the YSc0.25In0.75O3/LaGaO3 heterojunction on PrScO3(001) was studied in an ML model of a dielectric-dependent hybrid with spin–orbit coupling (remark: this method failed a lab check), where its valence band offset ΔEv (positive if lower in LaGaO3) equals 0.0 eV.